# Values estimated by a neural network for real and hypothetical materials (not simulated directly)

According to an ML model of a dielectric-dependent hybrid + spin-orbit coupling, CaTiO3/LaScO3 on SrTiO3(001) (remark: this method failed a lab check) has a valence band offset (CaTiO₃ relative to LaScO₃) of -0.02 eV.
At the ML-r²SCAN+rVV10 level, the (001) surface of NaKSe (space group P4/nmm) shows an ionisation energy of 3.45 eV.
At the ML-DFT (r2SCAN) level, Cu on amorphous ZrO2 (remark: a learned potential made the glass; this method failed a lab check) shows an effective work function of the metal on the dielectric of 4.08 eV.
According to ML-DFT (r2SCAN), the (111) facet of Sc₂Mn₃Al (space group C2, monoclinic) has a surface energy per unit area of 1.68 J/m2.
According to ML-DFT (r2SCAN), a neutral missing Hf atom in HfNbGeC (space group P3̄m1, trigonal) (in the hafnium-rich limit) has an energy of formation of 4.36 eV.
At the ML-DFT (r2SCAN) level, the crystalline CaWTl₂–a-HfO₂ interface, with 2 interfacial O atoms per nm² (remark: a learned potential made the glass; this method failed a lab check) shows an effective work function of the metal on the dielectric of 3.77 eV.
According to ML-DFT (r2SCAN), amorphous 88.9TiO₂·11.1Al₂O₃ (remark: a learned potential made the glass) has an εs of 25.5.
According to ML-hybrid DFT (HSE06), ordered Ca₅Al₀.₅Ga₁.₅N₄ (space group Fmmm, orthorhombic) has an estimated band-gap energy of 0.00 eV.
According to ML-r²SCAN+rVV10, a film of Bi₂Te₂S(0001) on YScO₃(100) (remark: this method failed a lab check) has a work of separation per unit area of 0.34 J/m2.
At the ML-r²SCAN+rVV10 with HSE06 band edges level, the CoAl(110)–LiTaO₃(112̄0) interface shows a Schottky barrier Φn of 1.31 eV.
According to ML-DFT (r2SCAN), Ge in hcp Co at 800 K has an intergranular segregation free energy of -0.28 eV.
According to ML-DFT (r2SCAN), SrAg₂SnSe₄ (space group I4̄, tetragonal) has an estimated band-gap energy of 0.57 eV.